Mo-terminated rhombohedral MoB2-type molybdenum diboride (0001)/iron(110) interface by ML-r2SCAN+rVV10 (remark: this method failed a lab check) -> reversible work per unit area to separate the interface into two free surfaces 5.13 J/m2
CdMgTe2 (No. 115), point defect Li_Mg by ML-r2SCAN+rVV10 with HSE06 band edges (remark: further charges may be stable) -> ε(0/−) − Ev 0.30 eV